## Ga2O7Ti2 (space group Pna21, orthorhombic)
ML-DFT (r2SCAN) results
Poisson ratio: 0.325

## AsYZr (space group P4/nmm, tetragonal)
ML-DFT (r2SCAN) results
Poisson ratio: 0.257

## Sr2Sc2MgRu3O12 (space group P1)
ML-DFT (r2SCAN) results
Poisson ratio: 0.305

## Co6Ga (space group R-3, rhombohedral)
ML-DFT (r2SCAN) results
Poisson ratio: 0.317